Surrogate-model predictions

ferroelectric orthorhombic hafnium oxide, interstitial manganese atom next to interstitial hafnium (Mnᵢ–Hfᵢ) by ML-estimated HSE06 hybrid DFT → pair binding energy (energy cost of separating the pair) for (Hfᵢ–Mnᵢ)[2+] from Hfᵢ[2+] + Mnᵢ[0] 0.75 eV
wurtzite ZnO [P6₃mc], Ta substituting for Zn paired with K substituting for Zn by estimated HSE06 hybrid DFT → pair binding energy (energy cost of separating the pair) for neutral defects 3.18 eV